ML estimates for known or invented materials (not calculations).

Fr6SbTe5O11F7 (space group P-1) / ML-r2SCAN+rVV10 / estimated bandgap energy: 3.96 eV